Estimates, from a fitted model

# ML-estimated bulk modulus B [GPa]; ML-estimated point of fusion [K]
Ba3Cr2(GeO4)3: 100 1853
Fe₁.₆₂Mg₀.₃₈SiO₄: 150 1592
Fe2 O7 Zr2: 190 1985
Ni₀.₁₇Pt₀.₈₃Te₂ [P3̄m1]: 61 1316
P12 Ru4 Sc1 [Im3̄]: 180 1670
B3 Se6 Y1 [C2]: 33 1070
Cu1 Mn1: 100 1332
Ti₀.₅Nb₀.₅B₁.₉₇: 260 3250